# Neural-network predictions for possibly hypothetical materials

Calculations on substitutional H on the O site in layered perovskite Ca₃Ti₂O₇ (in the growth limit that most favours this defect) with ML-r2SCAN with HSE06 band edges (remark: further charges may be stable) yield a midgap formation energy of -0.91 eV.
With ML-DFT-r2SCAN, we obtain for copper sulphate (CuSO₄) (C2/c) a bulk modulus B_0 of 31.8 GPa.